Neural-network predictions for possibly hypothetical materials:

[ML-RPBE] Mn3NiO (Pm-3m, No. 221), (100) slab: adsorption energy of atomic nitrogen at the GGA-RPBE level = -0.85 eV
[an ML model of the study of adsorption in HSE06 (starting from r2SCAN+rVV10's structures)] LiCuCl4 (P21/c, No. 14), (010) slab: HSE06 adsorption energy of CO = -0.05 eV